This document contains no calculations or measurements, only machine-learned estimates of what each named method would give. Some random noise has been added.

Method: ML-r2SCAN+rVV10; property: relaxed separation work (lower of the values for leaving the impurity on the film or on the substrate); structure: the In(101)-on-TaSi2(11-21) (C40 structure) interface carrying 8.7 H atoms per square nanometre (remark: this method has passed no lab check, and failed one on pairs that react); value: 0.9 J/m2.
In this work, the defect binding energy (pair and separate parts all uncharged, positive means bound) for the Cl-on-Se substitution paired with Au at a site normally held by W at nearest-neighbour distance in monolayer WSe2 at the ML-HSE06 level is about 2.6 eV.
With ML-r2SCAN, the work of separation for NiAl(110)/MgF2(100) (rutile structure) with Si at 7.9 atoms per nm² between film and substrate (remark: not checked against measurements) is 0.07 J/m2.
The ML-HSE06 neutral binding energy (referenced to the two isolated neutral defects, positive if pairing is favoured) for a complex of an interstitial Ni atom and Cd occupying one Si site at nearest-neighbour separation in Si is about 2.2 eV.
For reference, the ML-r2SCAN relaxed separation energy per unit area for the interface between Bi(0001) and NiGe(011) (MnP structure) containing S at a coverage of 1.50 ML (remark: not checked against measurements) is 0.2 J/m2.
Next is a substitutional P atom at the interface of SiGe(001) with an overlayer of Ti5Si3 (remark: an idealized interface), where ML-r2SCAN puts the segregation energy (energy change on moving the dopant from inside the semiconductor to its most stable interface site) at -1.5 eV.
Evaluating the pair binding strength (energy by which the neutral pair lies below its separate neutral constituents) for the nearest-neighbour configuration of the Ni_Te substitutional defect and Sb substituting for Mo in monolayer MoTe2 with ML-HSE06 gives 1.7 eV.
Here the binding energy (cost of moving the two defects far apart, all species neutral) for an extra C atom between lattice sites paired with O on the S sublattice at nearest-neighbour distance in bulk 2H-WS2 is given by ML-HSE06 as about 1.18 eV.
The ML-r2SCAN result for the best-site segregation energy (interface minus semiconductor interior) of the Al_i defect in the interfacial region of Os/Si(110) (remark: an idealized interface) is about -2.3 eV.
The ML-r2SCAN number for the interface segregation energy (lowest-energy interface site minus semiconductor bulk site) of interstitial vanadium at the junction of C49-TiSi2 and SiGe(001) (remark: an idealized interface) is -2.6 eV.
If you need the defect-defect binding energy for the Nb adatom adjacent to an added Cu atom on top of the layer in monolayer MoS2 (remark: all defects neutral), ML-HSE06 gives about 1.96 eV.
This section concerns a single Mn interstitial with a single Ge atom replacing B as its nearest neighbour in zinc-blende BAs, whose complex binding energy (sum of the two neutral formation energies minus that of the neutral pair) in ML-HSE06 is 0.0 eV.
The ML-r2SCAN functional places the dopant segregation energy (positive if the dopant prefers the semiconductor interior to every interface site) for B occupying one Si site at the plane of contact between LaGe (relaxed from COD 7222537) and Si(001) (remark: an idealized interface) at about -0.5 eV.
We consider the 1NN complex of an extra Hf atom between lattice sites with a single W atom replacing Hf in monoclinic HfO2 (remark: all defects neutral), for which the ML-HSE06 binding energy is 4.2 eV.
